Formula & Space group & Theory & Spin-wave bandwidth [meV] \\
\hline
V6IrPd & Pm-3 & ML-DFT-r2SCAN & 126 \\